Machine-learning estimates for possibly hypothetical materials (not calculations)

crystal  space group  system  functional  change in net magnetic moment per vacancy [μ_B]
orthorhombic Hf26Ta3NbW2C19N13  Pmm2, #25  neutral Va_N defect  ML-r²SCAN  0.002
monoclinic Hf8Sc2Mn3C4N3  C2/m, #12  neutral Va_N defect  ML-r²SCAN  0.027
monoclinic C11H19NO8  P21, #4  neutral Va_O defect  ML-HSE  0.007
orthorhombic AgPdAsS2  Cmc21, #36  neutral Va_S defect  ML-r²SCAN  0.001